Surrogate-model predictions

When cubic boron arsenide (110) on a tetragonal strontium disulfide (112) substrate is calculated with ML-r²SCAN+rVV10, the work of separation is 0.7 J/m².
We ran ML-r²SCAN+rVV10 on cubic YZn (100) on a hexagonal Ti$_{2}$GaC (0001) substrate and found that its work of separation is 3.5 J/m².